# Predictions of a model fitted to DFT for materials that may not exist (not simulated directly)

With ML-r²SCAN+rVV10, we obtain for GdScTe$_{2}$O (P3m1) a conduction-band effective mass of 0.77 m_e.